Estimates for ideal, clean interfaces

| Crystal | Theory | Remark | Ideal work of separation [J m-2] |
|---|---|---|---|
| tetragonal TaMoN(001) grown on TaN(101̄0) (P6̄m2) | ML-predicted r2SCAN+rVV10 | - | 1.54 |
| bcc Li(100) grown on tetragonal BiOCl(001) | ML-predicted r2SCAN+rVV10 | this method failed a lab check: work of separation | 0.78 |
| hexagonal MnSb(101̄1) grown on tetragonal CuAu(110) | ML-predicted r2SCAN+rVV10 | - | 2.16 |
| Pnma Ru2Si(010) on Fm-3m Al(111) | ML-predicted r2SCAN+rVV10 | - | 3.86 |
| cubic LaMg(110) grown on orthorhombic ZrGe₂(010) | ML-predicted r2SCAN+rVV10 | - | 2.76 |
| MAX-phase Ti₂AlN(0001) grown on orthorhombic OsP₂(010) | ML-predicted r2SCAN+rVV10 | this method failed a lab check: work of separation | 5.64 |
| Pnma FeB(001) on C2/m Sr2Ru3O10(10-1) | ML-predicted r2SCAN+rVV10 | - | 3.57 |
| cubic CdS(110) grown on hexagonal AgCoO₂(101̄0) | ML-predicted r2SCAN+rVV10 | - | 0.8 |
| SnSe(100) (Pnma) grown on cubic Mg₂Ge(110) | ML-predicted r2SCAN+rVV10 | - | 0.87 |
| hexagonal Pt₂Ge(101̄0) grown on cubic SrPd₂(100) | ML-predicted r2SCAN+rVV10 | - | 2.76 |
| tetragonal Nb₃Si₂(100) grown on tetragonal FePd(001) | ML-predicted r2SCAN+rVV10 | - | 5.41 |
| tetragonal CuAl₂(110) grown on cubic KCl(110) | ML-predicted r2SCAN+rVV10 | this method failed a lab check: work of separation | 0.36 |